Machine-learning estimates, not calculations

At the ML-r²SCAN+rVV10 level, P-3m1 ZrTe2(0001) on P63/mmc Pt2B(0001) shows a work of separation (WoS) of 1.28 J/m2.

At the ML-r²SCAN+rVV10 level, pyrite-type PdSb2(100) deposited on monoclinic Pt5Se4(001) shows a work of separation (WoS) of 0.96 J/m2.

According to ML-r²SCAN+rVV10, TaN(10-10) (P-6m2) deposited on orthorhombic Ni2Ge(100) has a work of separation (WoS) of 1.63 J/m2.

At the ML-r²SCAN+rVV10 level, AuCu3-type TmIn3(100) deposited on A15 Cr3Si(110) shows a work of separation (WoS) of 3.44 J/m2.

At the ML-r²SCAN+rVV10 level, rhombohedral Ba2PCl(0001) deposited on orthorhombic CaCl2(100) shows a work of separation (WoS) of 0.44 J/m2.

According to ML-r²SCAN+rVV10, CsCl-type HoHg(110) deposited on trigonal SrMg2As2(0001) (remark: this method failed a lab check: work of separation) has a work of separation (WoS) of 1.3 J/m2.

At the ML-r²SCAN+rVV10 level, Heusler Co2MnGe(100) deposited on rhombohedral Sr2NBr(0001) (remark: this method failed a lab check: work of separation) shows a work of separation (WoS) of 0.68 J/m2.

According to ML-r²SCAN+rVV10, P63/mmc MoS2(0001) on Pnma SrTa2O6(100) has a work of separation (WoS) of 0.34 J/m2.